Approximate values from a learned model for real and hypothetical materials (not first-principles results)

Compound	Space group	Theory	Hole-polaron binding energy Eb [meV]
PdPoO₃	#11	ML-r²SCAN+rVV10 and r²SCAN	81
AuV2S4	Imm2	ML-r2SCAN	4.5
Ba₅Li₃La₃Pd₂S₁₁	#2	ML-r2SCAN	102
Ac₂O₃	#167	ML-r2SCAN	256
Sr5Ag2O8	I4/mmm	ML-r2SCAN	178
Pt2Sc2O7	P-1	ML-r2SCAN	146
Ga₁₀Te₃P₃Se₃N₃	#25	ML-r2SCAN	26.1
ordered In₀.₂₅Al₀.₇₅P	#215	ML-r2SCAN	22.9
HgCdGeO4	Cmcm	ML-r2SCAN	159
LiAlSiAs₂	#160	ML-r2SCAN	16.0
Ca₂MgSc₆Te₂Se₆S₄	#4	ML-r²SCAN+rVV10 and r²SCAN	43
ordered HgSn₀.₅Ge₀.₅P₂	#82	ML-r2SCAN	4.5
Na(H₂SeO₃)(HSeO₃)	#7	ML-r2SCAN	373
Sr4ScNb2AlO12	P-1	ML-r2SCAN	342
Li₅V₂N₅	#12	ML-r2SCAN	138
Tl₂ZrTe₃	#11	ML-r²SCAN+rVV10 and r²SCAN	10.3
Al₈TeAs₄Se₈	#12	ML-r²SCAN+rVV10 and r²SCAN	35
SrSb₂O₆	#15	ML-r2SCAN	311
Li₆WN₄	#137	ML-r2SCAN	179
Na₂YScTe₄	#2	ML-r²SCAN+rVV10 and r²SCAN	31
Na8Co4Ag3H24	P-1	ML-r2SCAN	210
PrSrPO	#166	ML-r2SCAN	76
NdSbO₄	#15	ML-r2SCAN	303
Rb₃GaAs₂	#15	ML-r²SCAN+rVV10 and r²SCAN	47